Rough figures, taken from calculations and perturbed at random

crystal, symmetry, case, functional, remark, result
alpha-Ge, -, carbon at a germanium site next to a hydrogen atom at an interstitial site, approximate HSE06, -, charge-conserving binding energy for C_Ge(0) + H_i(0) → C_Ge–H_i(0) 1.54 eV
"crystalline InGaZnO4, with Ga and Zn ordered in rows", -, "complex of W in place of one In atom and an extra, interstitial H atom", approximate HSE06, W_In–H_i(+4) may not be converged; W_In(+3) may not be converged, binding energy of the +4 complex -0.54 eV
theta-Al2O3, -, N_O-V_Al complex, approximate HSE06, N_O–v_Al can rearrange into a lower defect; v_Al(-3) may not be converged, binding energy (positive if they attract) (Fermi level at mid-gap) -0.52 eV
MgO, Fm-3m, scandium at a magnesium site beside lithium replacing a magnesium atom, approximate HSE06, -, binding energy (Fermi level at the valence band's top) 0.47 eV
wurtzite GaN, P63mc, C_Ga-H_i pair, approximate HSE06, -, binding energy evaluated at mid-gap 1.62 eV
CaF2, Fm-3m, O_F-V_Ca pair, approximate HSE06, O_F–v_Ca(-3) may not be converged; O_F–v_Ca can rearrange into a lower defect, energy gain upon O_F(-1) + v_Ca(-2) → O_F–v_Ca(-3) -1.6 eV
β-Ga2O3, -, Si-on-Ga substitution as a nearest neighbour of Ge at a site normally held by Ga, approximate HSE06, -, binding energy when E_F lies at the host's own trapped hole's level 0.01 eV
zircon-type ZrSiO4, -, first-neighbour pair formed by a single Al atom replacing Si and a vacancy left by a missing O atom, approximate HSE06, -, binding energy (positive if they attract) (Al_Si(-1) + v_O(-1) → Al_Si–v_O(-2)) -0.56 eV